Surrogate-model predictions

Calculations on the interstitial P atom [+1] in monoclinic HfO2 with ML-r2SCAN yield a hopping barrier for long-range diffusion of 2.26 eV.